Machine-learning estimates, not calculations

We ran ML-estimated DFT-HSE06 on the Sc(B)-F(N) complex in c-boron nitride and found that its association energy (energy cost of separating the pair) for F(N)′′ + Sc(B)× -> (F(N)–Sc(B))′′ is 2.82 eV.